Properties predicted by machine learning for real and hypothetical materials

ML-DFT (r2SCAN) run on AgSbMo8Au7 (Cmcm) finished: shear elastic modulus = 42.8 GPa
ML-r²SCAN+rVV10 on a learned potential's paths run on Os4SeS7 (R3), Os interstitial migration, ion charge: 2, path: the easiest finished: migration barrier = 1.36 eV
ML-r²SCAN, quasi-harmonic to first order run on Ti2Be2Si5O16 (I-4m2) finished: αV/3 at 300 K (r2SCAN) = 1.3 ×10⁻⁶ K⁻¹
an ML model of the study of a defect (r²SCAN, against HSE06's band edges) run on SnIn5Sb3Te (P1), Mg dopant on an In site (Mg_In) (remark: further charges may be stable) finished: defect formation energy for a midgap Fermi level, minimized over the allowed atomic chemical potentials = 0.76 eV